La14Tm3Al21FeSi10 (space group P6/mmm) | ML-r2SCAN | mean linear thermal expansion at 300 K 11 ppm/K
Pb$_{0.5}$Sr$_{0.5}$TiO$_{3}$–LaGa$_{0.5}$Al$_{0.5}$O$_{3}$ heterointerface, coherently strained to (001)-oriented BaTiO$_{3}$ | an ML model of a dielectric-dependent hybrid with spin–orbit coupling (remark: this method failed a lab check) | hole barrier from the first layer into the second 0.9 eV
amorphous Sn50Mg32Ga12In6 oxide | ML-r²SCAN+rVV10 (remark: a learned potential made the glass) | Young's modulus 128 GPa
melt-quenched amorphous Fe$_{0.71}$Si$_{0.11}$B$_{0.18}$ | ML-r2SCAN (remark: a learned potential made the glass; the modulus is about 15% above a fully relaxed glass's) | Young's modulus 177 GPa
Ca$_{6}$SnO$_{8}$ (space group Fm$\bar{3}$m), point defect Sb$_{O}$ | ML-HSE06 (remark: further charges may be stable) | transition level above valence band (0/-1) 3.6 eV
AgVCl5 (space group P-1) | ML-r²SCAN+rVV10 | shear modulus 9 GPa
Sn2N2F (space group I4/mmm) | ML-PBEsol | shear modulus 55 GPa
ML GeSe/PtTe | ML-r²SCAN+rVV10 | unrelaxed work of separation 0.4 J/m²
glassy HfSiLaO$_{x}$N$_{y}$ (Hf:Si:La = 49:29:22, O:N = 75:25) | ML-r²SCAN+rVV10 (remark: a learned potential made the glass) | Young's modulus 116 GPa
GaN(0001) covered by ZrCu$_{5}$ | ML-r2SCAN | interface energy 0.7 J/m²
Al$_{8}$O$_{11}$ (space group Cc) | ML-r2SCAN | electronic permittivity by r2SCAN 3.3
rhombohedral Sb$_{2}$Te$_{3}$(0001)/orthorhombic KO(110) interface, fit 3 | ML-r²SCAN+rVV10 with HSE06 band edges | valence offset (film less substrate) 0.6 eV